Estimated by a model fitted to DFT

At the ML-predicted r2SCAN+rVV10 level, the hexagonal close-packed Os(10$\bar{1}$0)/cubic ZrN(100) interface shows a work of separation W$_{sep}$ of 3.61 J/m^2.
At the ML-predicted r2SCAN+rVV10 level, the cubic Laves phase LuIr$_{2}$(100)/orthorhombic Sr$_{2}$Si(001) interface (remark: this method failed a lab check: work of separation) shows a work of separation W$_{sep}$ of 2.63 J/m^2.
According to ML-predicted r2SCAN+rVV10, the orthorhombic CaAg(001)/α-Ga(100) interface has a work of separation W$_{sep}$ of 1.78 J/m^2.
According to ML-predicted r2SCAN+rVV10, the B1 ThSe(100)/cubic FeNi$_{3}$(111) interface has a work of separation W$_{sep}$ of 2.84 J/m^2.
At the ML-predicted r2SCAN+rVV10 level, the cubic Ir(100)/tetragonal LaOCl(001) interface (remark: this method failed a lab check: work of separation) shows a work of separation W$_{sep}$ of 0.68 J/m^2.
According to ML-predicted r2SCAN+rVV10, I4/mcm Mo5Ge3(101) on Pm-3m Pd3Sn(111) has a work of separation W$_{sep}$ of 3.06 J/m^2.
According to ML-predicted r2SCAN+rVV10, the tetragonal HfSiS(001)/rhombohedral BaGeF$_{6}$(11$\bar{2}$0) interface (remark: this method failed a lab check: work of separation) has a work of separation W$_{sep}$ of 0.4 J/m^2.
According to ML-predicted r2SCAN+rVV10, the trigonal CaCd$_{2}$P$_{2}$(10$\bar{1}$1)/rhombohedral RbTmO$_{2}$(10$\bar{1}$4) interface has a work of separation W$_{sep}$ of 0.65 J/m^2.
At the ML-predicted r2SCAN+rVV10 level, the hexagonal ScB$_{2}$(11$\bar{2}$0)/tetragonal Bi$_{2}$O$_{2}$Te(112) interface (remark: this method failed a lab check: work of separation) shows a work of separation W$_{sep}$ of 1.82 J/m^2.
According to ML-predicted r2SCAN+rVV10, the hexagonal HfB$_{2}$(0001)/β-DyH$_{2}$(111) interface has a work of separation W$_{sep}$ of 3.31 J/m^2.
According to ML-predicted r2SCAN+rVV10, the cubic HfN(100)/tetragonal Ta$_{2}$Si(211) interface has a work of separation W$_{sep}$ of 2.76 J/m^2.
At the ML-predicted r2SCAN+rVV10 level, the hexagonal AgCoO$_{2}$(0001)/cubic CaO(100) interface shows a work of separation W$_{sep}$ of 1.24 J/m^2.
At the ML-predicted r2SCAN+rVV10 level, the hexagonal TiB$_{2}$(0001)/pyrite CuS$_{2}$(110) interface shows a work of separation W$_{sep}$ of 5.19 J/m^2.
At the ML-predicted r2SCAN+rVV10 level, the cubic LuRh$_{2}$(100)/cubic AlP(110) interface (remark: this method failed a lab check: work of separation) shows a work of separation W$_{sep}$ of 2.44 J/m^2.
At the ML-predicted r2SCAN+rVV10 level, the cubic HfO$_{2}$(110)/orthorhombic Ag$_{2}$O$_{3}$(010) interface shows a work of separation W$_{sep}$ of 2.49 J/m^2.
At the ML-predicted r2SCAN+rVV10 level, the B2 TmTl(110)/tetragonal PdHg(110) interface shows a work of separation W$_{sep}$ of 2.23 J/m^2.
At the ML-predicted r2SCAN+rVV10 level, the cubic ZrN(100)/orthorhombic ScSi(010) interface shows a work of separation W$_{sep}$ of 1.5 J/m^2.
According to ML-predicted r2SCAN+rVV10, the tetragonal Nb$_{3}$Si(100)/tetragonal MnGa(001) interface has a work of separation W$_{sep}$ of 3.92 J/m^2.
At the ML-predicted r2SCAN+rVV10 level, the rhombohedral Ni$_{3}$S$_{2}$(21$\bar{3}$1)/tetragonal Bi$_{2}$O$_{2}$Te(103) interface (remark: this method failed a lab check: work of separation) shows a work of separation W$_{sep}$ of 0.59 J/m^2.
According to ML-predicted r2SCAN+rVV10, the cubic TiN(100)/hexagonal NbB$_{2}$(10$\bar{1}$1) interface has a work of separation W$_{sep}$ of 1.79 J/m^2.
According to ML-predicted r2SCAN+rVV10, the hexagonal Sr(10$\bar{1}$0)/palmierite-type Ba$_{3}$P$_{2}$O$_{8}$(01$\bar{1}$5) interface (remark: this method failed a lab check: work of separation) has a work of separation W$_{sep}$ of 0.83 J/m^2.
At the ML-predicted r2SCAN+rVV10 level, the cubic BaNbO$_{3}$(110)/orthorhombic Ag$_{3}$Sn(100) interface shows a work of separation W$_{sep}$ of 0.96 J/m^2.
At the ML-predicted r2SCAN+rVV10 level, the hexagonal MoS$_{2}$(0001)/orthorhombic Sc$_{2}$Te$_{3}$(001) interface shows a work of separation W$_{sep}$ of 0.26 J/m^2.
At the ML-predicted r2SCAN+rVV10 level, the low-temperature CrI$_{3}$(0001)/wolframite-type ZnWO$_{4}$(110) interface shows a work of separation W$_{sep}$ of 0.35 J/m^2.